Predictions of a model fitted to DFT for possibly hypothetical materials.

[ML-r²SCAN+rVV10] Co2AlSi2(01-11)/Ba2ZnN2(001) (remark: this method failed a lab check): work of interfacial separation = 1.31 J m⁻²
[ML-r²SCAN+rVV10] scandium diboride (0001)/barium sulfide (100), lattice match 2 (remark: this method failed a lab check): work of interfacial separation = 1.17 J m⁻²
[ML-r²SCAN+rVV10] HfW2(111)/germanium selenide (100) (remark: this method failed a lab check): work of interfacial separation = 3.17 J m⁻²
[ML-r²SCAN+rVV10] nickel germanide (001)/gold(111) (remark: this method failed a lab check): work of interfacial separation = 2.19 J m⁻²
[ML-r²SCAN+rVV10] Pnma BaCu2S2(001) on R-3m RbHoS2(0001) (remark: this method failed a lab check): work of interfacial separation = 0.55 J m⁻²
[ML-r²SCAN+rVV10] P6/mmm TaB2(0001) on Pnma BaCO3(001), fit 2 (remark: this method failed a lab check): work of interfacial separation = 0.47 J m⁻²
[ML-r²SCAN+rVV10] titanium(10-11)/Mo3Te4(10-11) (remark: this method failed a lab check): work of interfacial separation = 2.57 J m⁻²
[ML-r²SCAN+rVV10] Cmcm Zr3AlN(001) on Immm LiC(101), fit 2 (remark: this method failed a lab check): work of interfacial separation = 1.36 J m⁻²
[ML-r²SCAN+rVV10] beryllium oxide (11-20)/bismuth oxychloride (001) (remark: this method failed a lab check): work of interfacial separation = 0.27 J m⁻²
[ML-r²SCAN+rVV10] Pnma Ni2Si(100) on Pm-3m BaSnO3(100) (remark: this method failed a lab check): work of interfacial separation = 2.43 J m⁻²
[ML-r²SCAN+rVV10] cesium bromide (110)/strontium hydride (100) (remark: this method failed a lab check): work of interfacial separation = 0.33 J m⁻²
[ML-r²SCAN+rVV10] potassium bismuthide (0001)/sodium iodide (100), lattice match 2 (remark: this method failed a lab check): work of interfacial separation = 0.20 J m⁻²
[ML-r²SCAN+rVV10] BaZrN2(001)/cadmium diphosphide (100) (remark: this method failed a lab check): work of interfacial separation = 0.78 J m⁻²
[ML-r²SCAN+rVV10] antimony triiodide (0001)/magnesium oxide (100) (remark: this method failed a lab check): work of interfacial separation = 0.28 J m⁻²
[ML-r²SCAN+rVV10] bismuth dioxide (111)/indium fluoride (0001) (remark: this method failed a lab check): work of interfacial separation = 1.13 J m⁻²
[ML-r²SCAN+rVV10] ZrW2(110)/cuprous oxide (110) (remark: this method failed a lab check): work of interfacial separation = 4.57 J m⁻²
[ML-r²SCAN+rVV10] ZrMo2(110)/germanium(100) (remark: this method failed a lab check): work of interfacial separation = 3.62 J m⁻²
[ML-r²SCAN+rVV10] barium oxide (100)/magnesium hydride (100) (remark: this method failed a lab check): work of interfacial separation = 0.30 J m⁻²
[ML-r²SCAN+rVV10] Pbcn Mo2C(010) on Fm-3m TbAs(100) (remark: this method failed a lab check): work of interfacial separation = 2.51 J m⁻²
[ML-r²SCAN+rVV10] tungsten monoboride (001)/gadolinium aluminate (110) (remark: this method failed a lab check): work of interfacial separation = 1.53 J m⁻²
[ML-r²SCAN+rVV10] P6422 TaSi2(0001) on P-4m2 CdZnTe2(112) [zincblende (110)] (remark: this method failed a lab check): work of interfacial separation = 1.16 J m⁻²
[ML-r²SCAN+rVV10] AlInP2(100) [zincblende (110)]/barium magnesium tungstate (100) (remark: this method failed a lab check): work of interfacial separation = 1.09 J m⁻²
[ML-r²SCAN+rVV10] lithium telluride (110)/zinc antimonate (100) (remark: this method failed a lab check): work of interfacial separation = 1.39 J m⁻²
[ML-r²SCAN+rVV10] gadolinium indate (10-10)/RbNdS2(0001) (remark: this method failed a lab check): work of interfacial separation = 0.46 J m⁻²